{"compound": "Pt4Sr3Al (112)", "space_group": "I4/mmm", "method": "ML-DFT-r2SCAN", "WF [eV]": 2.50}